| crystal | space group | case | theory | remark | result |
|---|---|---|---|---|---|
| lead zirconate (100) covered by SrMg2Bi2 (10-11) | - | - | ML-r²SCAN+rVV10 with HSE06 band edges | - | band offset VBM(SrMg2Bi2) − VBM(PbZrO3) 2.47 eV |
| TaTiTlO5 | Pnma, no. 62 | - | ML-HSE06 | - | high-frequency dielectric constant 4.44 |
| lead metastannate/lanthanum scandate interface, (001) orientation, at the in-plane lattice constant of KNbO3 | - | - | an ML model of a dielectric-dependent hybrid+SOC | this method failed a lab check | band offset VBM(PbSnO3) − VBM(LaScO3) 0.46 eV |
| Sr0.5Ca0.5SnO3/KTaO3 on La0.5Y0.5Al0.5Lu0.5O3(001) | - | - | an ML model of a dielectric-dependent hybrid+SOC | this method failed a lab check | band offset CBM(KTaO3) − CBM(Sr0.5Ca0.5SnO3) -0.55 eV |
| AlZr4N3 | P63/mmc | N migration by the vacancy mechanism, path: the easiest | ML-r²SCAN on a learned potential's paths | - | activation barrier for hopping 3.32 eV |
| Cs4Li4CrMo3O16 | P-43m | - | ML-r2SCAN | - | low-frequency dielectric constant 6.02 |
| Ga2S3 | R-3c, no. 167 | S vacancy migration, ion charge: -2, path: the easiest | ML-r²SCAN on a learned potential's paths | - | activation barrier for hopping 1.04 eV |
| a-GaYO3/InAlAs2 insulator-semiconductor interface | - | - | ML-r²SCAN with hybrid band edges | a learned potential made the glass; this method failed a lab check | band offset CBM(GaYO3) − CBM(InAlAs2) 0.88 eV |
| NbLaO4 | C2/c, no. 15 | vacancy on the O sublattice | ML-HSE06 | further charges may be stable | acceptor ionization energy (0/-1) 4.82 eV |
| AgGa3MgTe4S | P-1, no. 2 | - | ML-r²SCAN+rVV10 | - | effective hole mass 0.64 m_0 |
| Ga2Pt7Sr3 | R-3m, no. 166 | - | ML-r2SCAN | - | incompressibility 130 GPa |
| ReTaHgON3 | P-4m2, no. 115 | - | ML-r2SCAN | - | formation enthalpy -0.72 eV/atom |
| NiCoBr2Cl2 | Fmmm, no. 69 | - | ML-r²SCAN+U+rVV10 | - | effective hole mass 1.84 m_0 |
| In0.3125Al0.375Ga0.3125As/Zn0.8125Cd0.1875S0.75Te0.25 interface, (001) orientation, at the in-plane lattice constant of GaAs | - | - | ML-HSE06+SOC | this method failed a lab check | band offset CBM(Zn0.8125Cd0.1875S0.75Te0.25) − CBM(In0.3125Al0.375Ga0.3125As) -0.06 eV |
| BiAl8In3P12 | P1, no. 1 | at a temperature of 300 K | ML-r²SCAN+rVV10 | - | κ_L (isotopically pure) 10.1 W/(m·K) |
| Co8Fe6In3Ca3 | Pm, no. 6 | - | ML-r2SCAN | - | estimated electronic band gap 0.00 eV |